Calculated results with some random noise added

Compound; Space group; System; Method; Remark; Result
monoclinic ZrO2; P21/c; complex of carbon incorporated on the oxygen sublattice and chlorine incorporated on the oxygen sublattice; approximate HSE06; a level of C_O–Cl_O may be missing; pairing energy for C_O^{2-} + Cl_O^{1+} -> (C_O-Cl_O)^{1-} (> 0 is attractive) 0.69 eV
monoclinic HfO2; -; complex of tin incorporated on the hafnium sublattice and fluorine in an interstitial position; approximate HSE06; "Sn_Hf–F_i can rearrange into a lower defect; F_i can rearrange into a lower defect"; pairing energy for E_F at midgap (> 0 is attractive) -0.09 eV
4H-SiC; -; complex of germanium incorporated on the silicon sublattice and a missing carbon atom; approximate HSE06; -; pairing energy for Ge_Si^{0} + v_C^{0} -> (Ge_Si-v_C)^{0} (> 0 is attractive) 0.51 eV
theta-Al2O3; C2/m; complex of gallium incorporated on the aluminum sublattice and a missing aluminum atom; approximate HSE06; -; pairing energy for Ga_Al^{0} + v_Al^{2-} -> (Ga_Al-v_Al)^{2-} (> 0 is attractive) -0.23 eV
wurtzite AlN; P63mc; B on Al's site next to Sc on Al's site; approximate HSE06; -; pairing energy for B_Al^{0} + Sc_Al^{0} -> (B_Al-Sc_Al)^{0} (> 0 is attractive) 0.44 eV
diamond cubic Si; Fd-3m; vacancy of Si next to interstitial F; approximate HSE06; -; pairing energy for v_Si^{0} + F_i^{1-} -> (v_Si-F_i)^{1-} (> 0 is attractive) 2.49 eV
β-Si3N4; -; complex of titanium incorporated on the silicon sublattice and a missing silicon atom; approximate HSE06; "Ti_Si–v_Si(0) can rearrange into a lower defect; the host may rearrange around Ti_Si–v_Si(0); Ti_Si–v_Si can rearrange into a lower defect; v_Si can rearrange into a lower defect"; pairing energy for neutral defects (> 0 is attractive) 0.97 eV
HfZrO4; Pc; F on O's site next to F on O's site, an ordered alloy; approximate HSE06; -; pairing energy for E_F at midgap (> 0 is attractive) 0.19 eV